Machine-learning estimates, not calculations

ML-predicted HSE run on alpha-Al2O3 [R-3c], Be on Al's site next to Be on Al's site finished: pairing energy (positive if bound) for (Be_Al–Be_Al)^{2-} from Be_Al^{1-} + Be_Al^{1-} = -0.5 eV
surrogate HSE run on diamond-cubic Ge [Fd-3m], Al_Ge–In_Ge finished: pairing energy (positive if bound) for (Al_Ge–In_Ge)^{1-} from Al_Ge^{1-} + In_Ge^{1-} + h⁺ = -0.27 eV